orthorhombic Li5MgInSn3Se11 in P2_12_12, orthorhombic by ML-r²SCAN and r²SCAN+rVV10 -> optical index n 2.34